Estimates, from a fitted model

For each compound: ML-estimated energy gap [eV]; ML-estimated enthalpy of formation [eV/atom]; ML-estimated volume per atom [Å³ per atom]
Gd₀.₅Dy₀.₅PO₄, 7.59 -3.4 12.2
Sr₁.₂₃Cd₀.₇₇ZnO₂Cl₂, 3.67 -2.2 18.4
Sr₂Cu₀.₉₅Zn₀.₀₅Cl₂O₂, 2.05 -2.4 17.6
Tl₀.₁₁Li₀.₈₉GaTe₂ [I4̄2d], 1.82 -0.67 30
Ga₀.₉₂Tl₀.₀₈N, 2.69 -0.59 11.9
CsAuN4O12, 2.95 -0.43 15.0
Ga₀.₈₃₂In₀.₁₆₈As₀.₀₈P₀.₉₂, 2.16 -0.48 21
EuICl, 3.07 -2.4 30
AgNdS2, 2.15 -1.5 22
Co₂As₁.₄Sb₀.₆S₅, 1.11 -0.37 19.1
Ga₂K₂GeS₆, 3.21 -1.1 25
La₃Ga₀.₅In₀.₅Ge₀.₅S₇, 2.59 -1.9 24
Ag2SrSnS4, 1.59 -0.9 24
SnNaAsSe₄, 1.69 -0.52 28
Mn₂C₂O₇ [Fd3̄m], 2.66 -1.7 10.6
Ca3GaN3, 1.80 -0.9 16.2
Ca₀.₂N₆Sr₀.₈, 4.47 0.02 14.5
Ca0.995Y0.005O, 6.94 -3.3 13.9
ZrHgRbF₇, 5.42 -3.1 15.8
Li₃BaKSiS₅, 3.80 -1.6 22
Ca₀.₉₇Ba₀.₀₃Be₂P₂, 1.58 -0.8 16.2
Ba₀.₈B₀.₂O₂, 3.83 -2.2 15.9
CsFeCl₃.₈₅F₀.₁₅, 2.37 -1.6 30
Ca₂PI₀.₉₉Br₀.₀₁, 2.55 -1.6 30
AgCs₂I₆In, 1.68 -1.1 42
RbZn₂BCl₂S₂.₇O₀.₃, 4.99 -1.3 26
GaCrNb₃K₉Se₁₅, 1.61 -1.2 30
Dy₂Na₆P₂S₁₁, 3.07 -1.4 22
Ba₄Ge₃S₉Cl₁.₉₅F₀.₀₅ [P6₃], 2.91 -1.6 28
Si₀.₉₆Ge₀.₀₄O₂, 8.28 -3.1 12.9
Na₃Sr₃Ga₀.₉Al₀.₁P₄, 1.67 -0.9 25
K₁.₉Rb₀.₁Te, 2.33 -1.2 45